| compound | functional | remark | electron barrier [eV] |
|---|---|---|---|
| α-V3S(101)/tetragonal CdAs2(100) contact | ML-r²SCAN+rVV10 with HSE06 band edges | this method failed a lab check | 0.12 |